| Compound | Space group | Theory | Remark | Highest-frequency Γ mode without LO–TO splitting [1/cm] |
|---|---|---|---|---|
| Li₃BiMoPO₈ | No. 12 | ML-r2SCAN+U | without LO-TO splitting | 1023 |
| KLi₄NbO₅ | No. 71 | ML-DFT-HSE06 | without LO-TO splitting | 818 |
| NaBiHf2O6 | R3 | ML-DFT-r2SCAN | without LO-TO splitting | 719 |
| HfZr₂O | No. 52 | ML-DFT-r2SCAN | without LO-TO splitting | 470 |
| Y₄Si₂Tc₃Ni₉Sn₆ | No. 215 | ML-DFT-r2SCAN | without LO-TO splitting | 326 |
| lyonsite-type Li₂Ni₂Mo₃O₁₂ | - | ML-r2SCAN+U | without LO-TO splitting | 995 |
| Y₂S₃ | No. 8 | ML-r2SCAN+rVV10 | without LO-TO splitting | 326 |
| Co2FeO | Pmma | ML-DFT-r2SCAN | without LO-TO splitting | 509 |
| Ni₂ZrO₄ | No. 18 | ML-r2SCAN+rVV10 | without LO-TO splitting | 689 |
| Sr₂TiOF₆ | No. 9 | ML-DFT-r2SCAN | without LO-TO splitting | 916 |
| DyY₇V₄O₂₀ | No. 185 | ML-DFT-r2SCAN | without LO-TO splitting | 799 |
| MnGeTeO₆ | No. 163 | ML-r2SCAN+U | without LO-TO splitting | 716 |
| Cu₄O(SO₃)₃ | No. 2 | ML-DFT-r2SCAN | without LO-TO splitting | 1132 |
| In₁₄Ga₄Co₃Pd₃₅ | No. 38 | ML-DFT-r2SCAN | without LO-TO splitting | 229 |
| Na₄AsP₇H₂₀O₂₄ | No. 44 | ML-DFT-r2SCAN | without LO-TO splitting | 3573 |
| MnFeSe₂ | No. 166 | ML-r2SCAN+U | without LO-TO splitting | 229 |